Estimated by a model fitted to DFT

cubic Y2O3 (Ia-3), nearest-neighbor pair of a Mn_i interstitial and a V_O vacancy by surrogate HSE06 (remark: shallow levels aren't counted) => transition level above valence band (+1/0) 4.22 eV
Hf0.5Zr0.5O2 in hafnia's polar orthorhombic form, with Hf and Zr in alternate (001) planes, nearest-neighbor pair of an O interstitial and Cu replacing a Hf atom by ML-estimated HSE06 => binding energy of the pair in charge state -1 1.17 eV
polar orthorhombic HfO2, Lu on Hf's site next to Re on Hf's site by surrogate HSE06 => binding energy of the neutral pair 3.58 eV
SiC, Sn_C-V_C pair carrying total charge -1, 4H by surrogate r2SCAN => migration enthalpy 4.17 eV
monoclinic ZrO2 (P21/c), V_Zr defect immediately neighbouring the V_O defect by estimated HSE06 => binding energy (positive if they attract) (Fermi level at mid-gap) 3.08 eV
h-BN (P63/mmc), complex of fluorine substituting for nitrogen and tungsten substituting for boron by estimated HSE06 (remark: shallow levels aren't counted) => transition level for +4/+3 relative to the VBM 0.34 eV
α-Al2O3, Be at an interstitial site directly beside a single In atom replacing Al by estimated HSE06 (remark: shallow levels aren't counted) => 0/-1 level, VBM-referenced 7.45 eV
InGaZnO4 (P2/m), Na atom occupying a Zn site beside substitutional Al on the Ga sublattice, an ordered alloy by surrogate HSE06 (remark: shallow levels aren't counted) => ε(+1/0) − E_V 0.15 eV
bulk 2H-WS2, Ta_W substitutional defect directly beside Fe at an interstitial site by estimated HSE06 => binding energy (attraction positive) for Ta_W(-1) + Fe_i(+2) → Ta_W–Fe_i(+1) 1.14 eV
wurtzite GaN, nearest-neighbour configuration of a single F interstitial and C substituting for Ga by estimated HSE06 => binding energy, neutral complex from neutral partners 4.01 eV
β-Si3N4 (P63/m), 1NN complex of C on the Si sublattice with interstitial Li by ML-estimated HSE06 => charge-conserving binding energy for C_Si(-2) + Li_i(+1) → C_Si–Li_i(-1) 3.06 eV
α-quartz SiO2, As_Si substitution next to a Ga atom occupying an O site by ML-HSE06 => binding energy for all-neutral constituents 4.09 eV
litharge-type SnO, interstitial Mo atom carrying total charge +1 by ML-estimated r2SCAN => kinetic barrier to long-range diffusion 1.03 eV
β-Ga2O3 (C2/m), 1NN complex of the Li interstitial with a single Si atom replacing O by surrogate HSE06 (remark: shallow levels aren't counted) => transition level above valence band (+5/+3) 1.76 eV
diamond cubic silicon, Se substitutional complexed with vanadium at an interstitial site by ML-estimated HSE (remark: shallow levels aren't counted) => transition level above valence band (+2/+1) 0.12 eV
wurtzite ZnO (P63mc), nearest-neighbor pair of an extra, interstitial Zn atom and a Li interstitial by surrogate HSE06 => neutral-state association energy -0.32 eV